ArRb8In2TeSe2 (space group Immm) by ML-r2SCAN+rVV10 -> E_f -0.9 eV atom⁻¹
K2Mg3Tl6Cu4S15 (space group I41md) by ML-DD-RSH-CAM with spin-orbit coupling -> predicted band-gap energy 1.3 eV
ZrS2(0001) on a Ta3N5(001) substrate by ML-r2SCAN+rVV10 (remark: this method failed a lab check) -> separation work 0.6 J/m²
tribarium silicate (Ba3SiO5) (space group I4/mcm), I dopant on an O site by ML-HSE06 (remark: further charges may be stable) -> (1+/0) defect level above the top of the valence band 4.3 eV
TiNbFe4Cu2 (space group P4/mmm) by ML-r2SCAN -> G-modulus 56 GPa
CuZn(110)/Zr-ended SrZrO3(101) interface by ML-r2SCAN+rVV10 with HSE06 band edges -> Schottky barrier Φn 2.1 eV
Ra8HfTi7O24 (space group I4mm) by ML-r2SCAN -> E_f -3.4 eV atom⁻¹
TiZn3/diamond(110) metal-semiconductor junction by ML-r2SCAN with HSE06 band edges (remark: this method failed a lab check) -> Schottky barrier Φn 4.3 eV